Predictions of a model fitted to DFT for real and hypothetical materials (not first-principles results)

[ML-r2SCAN with HSE06 band edges] Si(001)–LaGa2 interface, with Zr segregation (remark: this method failed a lab check): n-SBH = 0.23 eV
[ML-r2SCAN with HSE06 band edges] HfOs on diamond(001) (remark: this method failed a lab check): n-SBH = 4.32 eV